Approximate values from a learned model for possibly hypothetical materials

| crystal | space group | method | spacing between the uppermost valence band and the next one of like spin [eV] |
|---|---|---|---|
| FeSn3(VO4)6 | P31c | ML-r²SCAN+U | 0.005 |
| RbVFeSbO6 | C2 | ML-r²SCAN+U | 0.223 |
| Ba2NiF7 | P21/m | ML-r²SCAN+U | 0.005 |
| Mn2Ge3Sb2MoO16 | P1 | ML-r²SCAN+U | 0.263 |
| Au2MoO4 | C2/c | ML-r²SCAN+U | 0.206 |
| K6CoF8 | R-3m | ML-r²SCAN+U | 0.005 |
| Fr2CrBr6 | Pca21 | ML-r²SCAN+rVV10 | 0.000 |
| NiSnTeO6 | P1 | ML-r²SCAN+U | 0.118 |
| Cu2PbNpCl8 | P-1 | ML-r²SCAN+rVV10 | 0.081 |
| MnZr(SO4)3 | R3c | ML-r²SCAN+U | 0.000 |
| MgSc2V2O8 | C2 | ML-r²SCAN+U | 0.024 |
| Na6Pu2O7 | P-1 | ML-r2SCAN | 0.036 |
| Ra4CuAsS3 | P-3m1 | ML-r2SCAN | 0.009 |
| Cs2Co2(SO4)3 | P212121 | ML-r²SCAN+U | 0.002 |
| Ba4RaCr2Si4RhO19 | P-1 | ML-r2SCAN | 0.044 |
| K2PbPu3O12 | C2/m | ML-r2SCAN | 0.349 |
| Rb2Ho2PuSe6 | C2/m | ML-r²SCAN+rVV10 | 0.025 |
| RbMnTaO4 | P63cm | ML-r²SCAN+U | 0.010 |
| LaGd(TaO4)2 | P-1 | ML-r2SCAN | 0.047 |
| Sc2V4Zn2WO14 | P1 | ML-r²SCAN+U | 0.023 |
| InCrO3 | P21/c | ML-r2SCAN | 0.009 |
| Ba2FeGdO5 | Cmc21 | ML-r²SCAN+U | 0.000 |
| KMn(CS)3 | P21/c | ML-r2SCAN | 0.002 |
| ordered K0.5Rb1.5CuPd2S4 | Fmmm | ML-r²SCAN+rVV10 | 0.023 |